Surrogate-model predictions

## Fm-3m ThN(100) on I-4 Cu2ZnGeTe4(001)
surrogate r²SCAN+rVV10 results
remark: this method failed a lab check: work of separation
work of separation: 1.9 J/m²

## Ca(111) coating on ζ-Fe2N-structured Mo2C(101)
surrogate r²SCAN+rVV10 results
remark: this method has passed no lab check, and failed one on pairs that react
work of separation: 2.4 J/m²